SrLaYScO<sub>5</sub>Cl (P4/nmm, No. 129), calculated at 300 K by ML-r²SCAN => κ<sub>ph</sub> with boundary scattering for 100 nm grains 2.45 W/m-K